These calculated values have been blurred a little, so none is exact.

Density functional theory with approximate DFT-HSE06 puts the pair binding energy (neutral defects, positive if bound) for the Cu-Li pair (Cu_Ga–Li_i) in zinc blende gallium arsenide (F-43m) at about 2.22 eV.
Method: approximate DFT-HSE06; property: pair binding energy (neutral defects, positive if bound); structure: the In-In pair (In_Zn–In_Zn) in wurtzite zinc oxide (P63mc); value: -0.28 eV.
Note that the approximate DFT-HSE06 pair binding energy (neutral defects, positive if bound) for the Si-vacancy pair (Si_Sc–Va_O) in cubic scandium oxide (Ia-3) is about 0.95 eV.
In this work, the pair binding energy (neutral defects, positive if bound) for the B-C pair (B_Si–C_i) in diamond cubic silicon at the approximate DFT-HSE06 level is about 2.0 eV.
Entry for the O-vacancy pair (O_C–Va_C) in 3C-silicon carbide: approximate DFT-HSE06 pair binding energy (neutral defects, positive if bound) = 1.93 eV.
Approximate DFT-HSE06 puts the pair binding energy (neutral defects, positive if bound) for Zn on Ga's site next to interstitial F in wurtzite GaN (P63mc) (remark: Zn_Ga–F_i can rearrange into a lower defect; F_i can rearrange into a lower defect) at about 1.45 eV.
For the B-Si pair (B_Si–Si_Hf) in hafnon (hafnium silicate), the pair binding energy (neutral defects, positive if bound) expected from approximate DFT-HSE06 is about 1.71 eV.
The approximate DFT-HSE06 functional places the pair binding energy (neutral defects, positive if bound) for the Hf-vacancy pair (Hf_Si–Va_Si) in α-quartz silica (P3221) (remark: Hf_Si–v_Si can rearrange into a lower defect) at 2.63 eV.
Approximate DFT-HSE06 | the C-Zn pair (C_Ga–Zn_Ga) in hexagonal gallium nitride | pair binding energy (neutral defects, positive if bound) | about 3.5 eV
